Estimates for ideal, clean interfaces

crystal  method  remark  ideal work of separation [J/m^2]
Cu2HgSiTe4(001) [I-42m] covered by CuFeO2(01-12) [R-3m]  ML-r2SCAN+rVV10  -  0.7
PbTiO3(110) [Pm-3m] covered by Sr2Ru3O10(100) [C2/m]  ML-r2SCAN+rVV10  this method failed a lab check: work of separation  1.1